ML-HSE06 + spin-orbit coupling gives the In0.125Ga0.875As0.25Sb0.75/In0.3125Al0.375Ga0.3125Sb interface, strained to In0.125Al0.875Sb (001) (remark: this method failed a lab check) a conduction band offset Ec(In0.3125Al0.375Ga0.3125Sb) − Ec(In0.125Ga0.875As0.25Sb0.75) of 0.64 eV.